Machine-learning estimates, not calculations

When the sodium–molybdenum complex (Na_i–Mo_Si) in 4H-silicon carbide is calculated with ML-estimated DFT-HSE06 (remark: shallow levels aren't counted), the transition level above valence band (+2/+1) is 1.02 eV.